Estimates, from a fitted model

Columns: ML-estimated mean atomic volume [Å³ per atom]; ML-estimated incompressibility [GPa]; ML-estimated heat conductivity [W/(m K)]
SnO0.997Br0.003: 17.93, 34, 5.8
FeTe2Be6: 12.99, 90, 12.5
K4LiZn3F11: 13.52, 60, 2.66
LiTb12Br25: 30.5, 23, 0.81
LiIrSi: 14.06, 140, 13.6
Sr0.4Ca0.6TiO3: 11.55, 170, 3.28
RbAlS2: 27.2, 25, 1.66
AsHKLiO3 (C2): 14.30, 25, 1.19
Ho2B3Se7: 21.1, 53, 2.43
Ca2TbPO6: 12.53, 130, 2.31
Cu5Si2Pd5: 13.22, 170, 47.0
Ba2VAg2Se5: 26.2, 41, 0.464
Li2CuSiO4: 10.06, 100, 4.94
Rb3Hf2V3CuBr10: 28.3, 21, 0.65
K2CoH8Ti2O10 (P21/c): 10.35, 43, 1.45
Na2MnAsP2S9: 23.1, 23, 1.30
Cs0.04Tl0.96I: 38.6, 17, 0.395
F4H6I (C2/c): 13.48, 9, 1.48
Pr3TiP5: 20.8, 90, 8.7
C8F5AuS3Se2: 17.03, 12, 1.55
AgZn2GaS4: 20.5, 73, 2.34
K2Be12As7: 15.86, 60, 7.5
Y0.97Eu0.03Cu2Si2: 15.73, 110, 49.4
NaSm2H9N5O12: 10.69, 33, 1.05
CuOsCl6 (P-4c2): 24.0, 15, 1.70
LaBiP2O8: 13.20, 100, 1.81
RbLiSH2O5: 12.73, 27, 0.88
Be2ZnH20O6N2F8: 8.56, 24, 1.21
Rb5SnP3S12: 28.3, 15, 0.73
ScPd2Ge0.04In0.96: 17.17, 120, 22.3
Ag2MnO2: 13.38, 100, 6.3
K2CuCl4: 26.9, 18, 1.24